# Estimates from a network trained on simulations for materials that may not exist (not simulated directly)

* non-crystalline Si–Na–B–O (25.4 at.% Si, 13.3 at.% Na, 1.6 at.% B and 59.8 at.% O): ML-r2SCAN+rVV10 (remark: a learned potential made the glass) formation energy -2.79 eV/atom